ML estimates for known or invented materials:

[ML-r2SCAN meta-GGA] Ga3SnSrZn [Pnma, no. 62]: E_coh with spin-orbit coupling = 2.7 eV atom⁻¹
[ML-r2SCAN meta-GGA] LaAuIn [F-43m]: E_coh with spin-orbit coupling = 4.0 eV atom⁻¹
[ML-r²SCAN+rVV10] C10H8AgClN2 [C2/c]: E_coh with spin-orbit coupling = 5.0 eV atom⁻¹
[ML-r2SCAN meta-GGA] N4WZr3 [R-3m, no. 166]: E_coh with spin-orbit coupling = 7.0 eV atom⁻¹
[ML-r2SCAN meta-GGA] Ag10Al6Pd9Sn5 [P4/nmm, no. 129]: E_coh with spin-orbit coupling = 3.8 eV atom⁻¹
[ML-r2SCAN meta-GGA] Mo4NiO5 [P4/mmm, no. 123]: E_coh with spin-orbit coupling = 5.5 eV atom⁻¹
[ML-r2SCAN meta-GGA] Mg3RuSb [C2/m]: E_coh with spin-orbit coupling = 3.0 eV atom⁻¹
[ML-r²SCAN+rVV10] NaEu2HfTe3Se [P1]: E_coh with spin-orbit coupling = 4.3 eV atom⁻¹